Estimates, from a fitted model

compound | ML-estimated high-frequency dielectric constant
I$_3$Ir$_{0.9}$Se$_{0.1}$: 7.2
Tl$_{0.94}$O$_{0.06}$GaSe$_2$: 8.0
FFeMoO$_4$: 4.03
gadolinium hafnium chromium oxide (Gd$_5$Hf$_2$Cr$_3$O$_{16}$): 4.62
potassium manganese chloride (K$_5$Mn$_2$Cl$_{13}$): 3.41
gallium bismuth sulfide (GaBiS$_3$): 7.6
Ca$_3$Ge$_2$O$_7$: 3.02
NiGa$_2$Se$_{3.2}$Te$_{0.8}$: 8.9
Ag$_3$Co$_3$O$_{10}$Si$_2$: 4.63
cobalt molybdenum sulfide (Co$_2$MoS$_4$) [Fd$\bar{3}$m, cubic]: 14.8
zinc monoiodide: 4.97
Mn$_6$O$_{16}$Si$_5$: 3.01
CuH$_2$C$_2$O$_3$: 2.96
B$_2$MgS$_4$: 5.0
barium strontium zinc chloride (Ba$_{0.94}$Sr$_{0.06}$ZnCl$_4$): 2.86
Ag$_2$GeS$_2$Se: 7.1